Approximate values from a learned model for known or invented materials (not first-principles results):

Q: What does ML-r2SCAN+rVV10 give for Ra₂Ca₂BiSbO in I4mm, no. 107?
A: The electron band mass is 0.197 mₑ.

Task: estimate the ML-r2SCAN+rVV10 result for CsTiAsS₅ in P1̄, no. 2.
Answer: electron band mass 1.89 mₑ

Q: What does ML-r2SCAN meta-GGA give for BiTaON₂ in Pmc2₁, no. 26?
A: The electron band mass is 0.55 mₑ.

Task: estimate the ML-r2SCAN meta-GGA result for Sr₂NpGeO₆ in Fm3̄m, no. 225.
Answer: electron band mass 4.1 mₑ

Task: estimate the ML-r2SCAN meta-GGA result for InSrF₅ in Immm, no. 71.
Answer: electron band mass 0.62 mₑ

Task: estimate the ML-r2SCAN+rVV10 result for H₂₃C₂₀N₂O₆F in P1̄, no. 2.
Answer: electron band mass 10.9 mₑ

Task: estimate the ML-r2SCAN+rVV10 result for C₈H₉Bi₃O₃ in P4̄, no. 81.
Answer: electron band mass 1.14 mₑ

Q: What does ML-r2SCAN+rVV10 give for TiTeF₈ in Pnma, no. 62?
A: The electron band mass is 8.6 mₑ.

Q: What does ML-r2SCAN+U give for BaZnFeP₂O₈ in Cc, no. 9?
A: The electron band mass is 0.62 mₑ.

Task: estimate the ML-r2SCAN meta-GGA result for Na₂Sc(HPO₄)(PO₄) in P2₁, no. 4.
Answer: electron band mass 11.7 mₑ

Q: What does ML-r2SCAN meta-GGA give for Ga₃Sn₄IrF₂₀ in C2/c, no. 15?
A: The electron band mass is 3.2 mₑ.

Task: estimate the ML-r2SCAN+rVV10 result for Na₃NdAs₂S₈ in P1̄, no. 2.
Answer: electron band mass 1.03 mₑ